These notes report only estimates from a machine-learned model of what the named methods would give, not calculations or measurements. Some random noise has been added.

Using ML-predicted DFT-r2SCAN, we find that the relaxed separation work for the Cu(111)/anti-anatase-structured Mo$_{2}$N(001) interface after the addition of Cl at an areal density of 9.2 nm^-2 (remark: not checked against measurements) is 0.6 J/m².
For Pb(001) on anti-rutile-structured Ti$_{2}$N(111) with an amount of Cl equivalent to 0.50 ML trapped beneath the film (remark: this method has passed no lab check, and failed one on pairs that react), the ML-predicted r2SCAN+rVV10 interfacial work of separation (both surfaces relaxed, impurity retained by the one that binds it more strongly) is 0.4 J/m².
ML-predicted r2SCAN+rVV10 predicts the separation energy per unit area (after relaxation, impurity kept on the side that minimizes the energy) for NiAl(110) on N-ended TaN(11-21) (ε-TaN type) with an amount of B equivalent to 3/4 ML between them (remark: this method has passed no lab check, and failed one on pairs that react) to be 3.2 J/m².
For Ga(010) bonded to ζ-Fe2N-structured W$_{2}$C(111) with P at 1.14 monolayer coverage in between (remark: not checked against measurements), the relaxed work of separation expected from ML-predicted DFT-r2SCAN is 1.04 J/m².
